Task: estimate the ML-DFT-r2SCAN result for rubidium calcium niobium oxide (Rb$_{6}$CaNb$_{2}$O$_{18}$) (space group Pmc2$_{1}$, no. 26).
Answer: Fröhlich polaron coupling constant for holes 18.4

Task: estimate the ML-DFT-r2SCAN result for PKU-5 (Al4B6O15).
Answer: Fröhlich polaron coupling constant for holes 5.4

Task: estimate the ML-DFT-r2SCAN result for Al$_{3}$As$_{3}$Be$_{2}$Te$_{2}$ (space group Imm2, no. 44).
Answer: Fröhlich polaron coupling constant for holes 0.35

Task: estimate the ML-DFT-r2SCAN result for NdIn3S6 (space group P21/m).
Answer: Fröhlich polaron coupling constant for holes 1.94

Task: estimate the ML-DFT-r2SCAN result for Cd$_{2}$N$_{6}$OsS$_{6}$ (space group P-31m, no. 162).
Answer: Fröhlich polaron coupling constant for holes 2.29

Task: estimate the ML-r2SCAN+rVV10 and r2SCAN result for CaGaAlS4 (space group P4/nbm).
Answer: Fröhlich polaron coupling constant for holes 2.00

Q: What does ML-DFT-r2SCAN give for ErBi2S4Br (space group P4/mmm)?
A: The Fröhlich polaron coupling constant for holes is 1.68.

Q: What does ML-DFT-r2SCAN give for AlBe$_{2}$CN (space group R3m, no. 160)?
A: The Fröhlich polaron coupling constant for holes is 0.99.

Task: estimate the ML-DFT-r2SCAN result for copper beryllium oxide (CuBeO$_{2}$) (space group I-42d, no. 122).
Answer: Fröhlich polaron coupling constant for holes 2.53

Q: What does ML-DFT-r2SCAN give for BaGe$_{6}$N$_{8}$ (space group Imm2, no. 44)?
A: The Fröhlich polaron coupling constant for holes is 3.3.

Q: What does ML-DFT-r2SCAN give for CsNbO$_{6}$PaRb (space group I4/m, no. 87)?
A: The Fröhlich polaron coupling constant for holes is 4.6.

Task: estimate the ML-DFT-r2SCAN result for lithium uranium niobium oxide (LiUNbO$_{6}$) (space group P2$_{1}$/c, no. 14).
Answer: Fröhlich polaron coupling constant for holes 4.7

Q: What does ML-DFT-r2SCAN give for BiCuO$_{5}$Sb (space group P-1, no. 2)?
A: The Fröhlich polaron coupling constant for holes is 5.6.

Q: What does ML-DFT-r2SCAN give for Cd$_{2}$S$_{2}$SeZn (space group Cmc2$_{1}$, no. 36)?
A: The Fröhlich polaron coupling constant for holes is 1.23.

Q: What does ML-DFT-r2SCAN give for ZnC$_{4}$N$_{4}$H$_{2}$S$_{6}$ (space group Pbcn, no. 60)?
A: The Fröhlich polaron coupling constant for holes is 3.8.

Task: estimate the ML-DFT-r2SCAN result for CoSi3P3 (space group Cm).
Answer: Fröhlich polaron coupling constant for holes 0.144